Machine-learning estimates, not calculations

When a single Be atom replacing Hf next to S on the O sublattice in monoclinic HfO2 is calculated with ML-estimated HSE06 (remark: shallow levels aren't counted), the charge transition level (+4/+2) below the conduction band minimum is 4.11 eV.